Surrogate-model predictions

zinc-blende GaAs (F-43m), nearest-neighbour pair of S at a site normally held by As and C substituting for Ga
functional: ML-HSE06
binding energy (positive if they attract) (C_Ga(-1) + S_As(+1) → C_Ga–S_As(0)): 1.11 eV

monoclinic HfO2, Li_i defect immediately neighbouring a single Fe atom replacing Hf
functional: estimated HSE06
equilibrium binding energy at the conduction band's bottom: 0.65 eV

monoclinic ZrO2 (P21/c), one C atom in place of a host Zr atom adjacent to a single C atom replacing O
functional: estimated HSE06
neutral complex dissociation energy: 3.53 eV

2H-AlN, As on N's site next to Nb on Al's site
functional: surrogate HSE06
pair binding energy at total charge -1: 0.91 eV

α-quartz SiO2, substitutional zinc on the silicon sublattice next to a beryllium atom at an interstitial site
functional: surrogate HSE06
binding energy (attraction positive) for Zn_Si(-1) + Be_i(+2) → Zn_Si–Be_i(+1): 3.69 eV